Surrogate-model predictions

compound & symmetry & system & theory & result \\
\hline
monoclinic HfO2 & P21/c & F on O's site next to I on O's site & ML-DFT-HSE06 & binding energy (positive if they attract) (F_O(+1) + I_O(+3) → F_O–I_O(+4)) -0.25 eV \\
4H-SiC & - & defect pair of interstitial F and S incorporated on the Si sublattice & ML-DFT-HSE06 & binding energy (positive if they attract) (between neutral defects) 3.39 eV \\